Estimated by a model fitted to DFT

According to estimated r2SCAN+rVV10, TiAl3(001) covered by ZrTe3(001) has an ideal work of separation (W_sep) of 1.79 J/m2.
At the estimated r2SCAN+rVV10 level, Ni3C(10-14) covered by PtSn2(110) shows an ideal work of separation (W_sep) of 3.31 J/m2.
At the estimated r2SCAN+rVV10 level, trigonal La2O3(0001) covered by Tb(10-11) (remark: this method failed a lab check: work of separation) shows an ideal work of separation (W_sep) of 1.34 J/m2.
At the estimated r2SCAN+rVV10 level, TiSi(001) covered by ScSi(001) shows an ideal work of separation (W_sep) of 2.09 J/m2.
According to estimated r2SCAN+rVV10, TaSi2(10-10) covered by Th(100) has an ideal work of separation (W_sep) of 3.18 J/m2.
According to estimated r2SCAN+rVV10, the Li(110)/W2C(101) interface (remark: this method has passed no lab check, and failed one on pairs that react) has a separation work of 2.58 J/m2.
According to estimated r2SCAN+rVV10, tetragonal BaTiO3(210) covered by ZrAl3(101) (remark: this method failed a lab check: work of separation) has an ideal work of separation (W_sep) of 1.87 J/m2.
According to estimated r2SCAN+rVV10, KCuO2(110) covered by InN(0001)B has an ideal work of separation (W_sep) of 1.11 J/m2.
At the estimated r2SCAN+rVV10 level, Hf3Ge2(100) covered by HfSi(210) shows an ideal work of separation (W_sep) of 2.85 J/m2.
At the estimated r2SCAN+rVV10 level, hexagonal Co(10-10) covered by Pt2Si(101) shows an ideal work of separation (W_sep) of 3.36 J/m2.
According to estimated r2SCAN+rVV10, Fm-3m Pt(100) on I41/amd YSi2(101) has an ideal work of separation (W_sep) of 4.83 J/m2.
At the estimated r2SCAN+rVV10 level, B6P(0001) covered by SiC(111)A (F-43m) shows an ideal work of separation (W_sep) of 4.49 J/m2.